Values estimated by a neural network (not calculations)

compound & symmetry & functional & daylight through a 10 nm film [%] \\
\hline
Sc6Ru5Sr & Cmmm, #65 & ML-DFT-r2SCAN & 33.1 \\